Properties predicted by machine learning for real and hypothetical materials (not calculations)

Ti₂Pd₈Ge [Fd3̄m], neutral germanium-site vacancy, germanium-rich environment; ML-r2SCAN; energy of formation: 1.94 eV
BaGdCsTe₃ [Cmcm]; ML-r2SCAN+rVV10 and PBEsol; ε(0): 12.9
Zn₂Ti₃O₈ [C2/m]; ML-HSEsol (remark: without LO-TO splitting); highest Γ-point phonon frequency: 737 cm^-1
Zr2NiAs [Amm2], (160) surface; ML-r2SCAN; work function Φ: 3.76 eV